Machine-learning estimates for materials that may not exist (not first-principles results).

Within ML-r2SCAN+rVV10, the MoSi₂(110)/PdSe₂ monolayer junction is found to have a work of separation without relaxation of 2.11 J/m^2.
the Ga(010)/α-In₂Se₃ monolayer (tetrahedral In down) junction was studied in ML-r2SCAN+rVV10, where its work of separation without relaxation equals 0.47 J/m^2.
the Ir(100)/α-In₂Se₃ monolayer (tetrahedral In down) junction was studied in ML-r2SCAN+rVV10, where its work of separation without relaxation equals 2.89 J/m^2.
Within ML-r2SCAN+rVV10, the As(011̄2)/MoSi₂N₄ monolayer junction is found to have a work of separation without relaxation of 0.32 J/m^2.
monolayer WS2 on Tl(10-10) was studied in ML-r2SCAN+rVV10, where its work of separation without relaxation equals 0.40 J/m^2.
monolayer ZrSe3 on VS2 was studied in ML-r2SCAN+rVV10, where its work of separation without relaxation equals 0.31 J/m^2.
Within ML-r2SCAN+rVV10, the Sb(0001)/α-In₂Se₃ monolayer (tetrahedral In down) junction is found to have a work of separation without relaxation of 0.22 J/m^2.
the PtTe/PdS₂ monolayer junction was studied in ML-r2SCAN+rVV10, where its work of separation without relaxation equals 0.32 J/m^2.
Within ML-r2SCAN+rVV10, the Ag(100)/Bi₂Te₃ monolayer junction is found to have a work of separation without relaxation of 0.82 J/m^2.
the Ti(0001)/phosphorene monolayer junction was studied in ML-r2SCAN+rVV10, where its work of separation without relaxation equals 5.78 J/m^2.
monolayer phosphorene on CuZn(110) was studied in ML-r2SCAN+rVV10, where its work of separation without relaxation equals 1.00 J/m^2.
monolayer PtSe2 on Td-WTe2 was studied in ML-r2SCAN+rVV10, where its work of separation without relaxation equals 0.27 J/m^2.
Within ML-r2SCAN+rVV10, the TaSe₂/HfSe₂ monolayer junction is found to have a work of separation without relaxation of 0.26 J/m^2.
Within ML-r2SCAN+rVV10, the Pd(110)/PbI₂ monolayer junction is found to have a work of separation without relaxation of 1.54 J/m^2.
monolayer SnSe on Pt3Sn(111) was studied in ML-r2SCAN+rVV10, where its work of separation without relaxation equals 1.59 J/m^2.
Within ML-r2SCAN+rVV10, monolayer BiOBr on TiS2 is found to have a work of separation without relaxation of 0.23 J/m^2.